Machine-learning estimates, not calculations

When an Al substitutional on Cu paired with the O vacancy (Al_Cu–V_O) in cuprite (cuprous oxide) is calculated with estimated HSE, the complex binding energy (energy released on pairing) for (Al_Cu–V_O)^× formed from Al_Cu^× + V_O^× is -0.02 eV.
When a P substitutional on B paired with the Be interstitial (P_B–Be_i) in cubic boron arsenide is calculated with surrogate HSE, the complex binding energy (energy released on pairing) for (P_B–Be_i)^• formed from P_B^• + Be_i^× is 0.23 eV.
When a Cl substitutional on F paired with the Cl interstitial (Cl_F–Cl_i) in fluorite calcium fluoride is calculated with surrogate HSE, the complex binding energy (energy released on pairing) for (Cl_F–Cl_i)^• formed from Cl_F^× + Cl_i^• is 1.2 eV.
We ran surrogate HSE on a P substitutional on O paired with a Zr substitutional on La (P_O–Zr_La) in rhombohedral lanthanum aluminate (R-3c, no. 167) and found that its complex binding energy (energy released on pairing) for neutral pair from neutral constituents is 3.16 eV.
When Hf on the O site paired with a Se substitutional on O (Hf_O–Se_O) in m-hafnium oxide is calculated with ML-HSE, the complex binding energy (energy released on pairing) for (Hf_O–Se_O)′′ formed from Hf_O′′ + Se_O^× is 1 eV.
We ran ML-estimated HSE on Zn on Ga's site next to interstitial Mn in β-Ga2O3 (C2/m) and found that its complex binding energy (energy released on pairing) for Fermi energy at the conduction band edge is 0.27 eV.
We ran ML-estimated HSE on As on Si's site next to W on Si's site in ZrSiO4 (I41/amd) and found that its complex binding energy (energy released on pairing) for (As_Si–W_Si)′′′ formed from As_Si′ + W_Si′′ is 0.05 eV.
When Be on Si's site next to interstitial vanadium (V, which isn't a vacancy) in diamond cubic Si (Fd-3m) is calculated with ML-predicted HSE, the complex binding energy (energy released on pairing) for (Be_Si–vanadium_i)^× formed from Be_Si′′ + vanadium_i^•• is 2.03 eV.